# Properties predicted by machine learning for possibly hypothetical materials (not first-principles results)

formula	functional	remark	mean coordination of the cations
amorphous SiO$_2$-B$_2$O$_3$-ZnO (molar ratio 75.1:10.5:14.4)	ML-r2SCAN+rVV10	a learned potential made the glass	3.76
amorphous Si0.7B0.17Zr0.07Ca0.06O1.215N0.427	ML-r2SCAN+rVV10	a learned potential made the glass	4.02
amorphous Al$_2$O$_3$-HfO$_2$-TiO$_2$ (molar ratio 23.5:42:34.6)	ML-r2SCAN+rVV10	a learned potential made the glass	5.55
amorphous Ag57In23Hf12Al8 oxide	ML-r2SCAN+rVV10	a learned potential made the glass	5.19
amorphous Al$_2$O$_3$-Ta$_2$O$_5$ (molar ratio 80:20)	ML-r2SCAN+rVV10	a learned potential made the glass	4.87
amorphous Sn76Ti16In8 oxide	ML-r2SCAN+rVV10	a learned potential made the glass	5.85
amorphous B63Ge37 oxide	ML-r2SCAN+rVV10	a learned potential made the glass	3.42
amorphous Al$_2$O$_3$-P$_2$O$_5$-SiO$_2$ (molar ratio 32.8:23.4:43.8)	ML-r2SCAN+rVV10	a learned potential made the glass	4.11
amorphous B$_2$O$_3$-Ta$_2$O$_5$ (molar ratio 58:42)	ML-r2SCAN+rVV10	a learned potential made the glass	4.25
amorphous Al$_2$O$_3$-Nb$_2$O$_5$ (molar ratio 60:40)	ML-r2SCAN+rVV10	a learned potential made the glass	5.05
amorphous Lu$_2$O$_3$-WO$_3$ (molar ratio 47.1:52.9)	ML-r2SCAN+rVV10	a learned potential made the glass	5.89
amorphous Ba36Sr33Al24Y7 oxide	ML-r2SCAN+rVV10	a learned potential made the glass	5.51
amorphous Y$_2$O$_3$-HfO$_2$-Al$_2$O$_3$ (molar ratio 57.4:36.1:6.6)	ML-r2SCAN+rVV10	a learned potential made the glass	6.13
amorphous HfO$_2$-ZrO$_2$-La$_2$O$_3$ (molar ratio 50.8:43.4:5.8)	ML-r2SCAN+rVV10	a learned potential made the glass	6.55
amorphous Ta$_2$O$_5$-MgO-B$_2$O$_3$-SiO$_2$ (molar ratio 30.9:39.7:16.2:13.2)	ML-r2SCAN+rVV10	a learned potential made the glass	4.86
amorphous Ge43Si37Al16Hf4 oxide	ML-r2SCAN+rVV10	a learned potential made the glass	4.12